Learned estimates of DFT results for known or invented materials (not first-principles results):

We ran ML-r2SCAN+U+rVV10 on TlMnBr3 (space group P63/mmc) (at 300 K) and found that its lattice thermal conductivity is 0.53 W/(m K). We ran ML-r2SCAN+U on YBiNi₂O₆ (space group R3) (T = 300 K) and found that its lattice thermal conductivity is 8.0 W/(m K).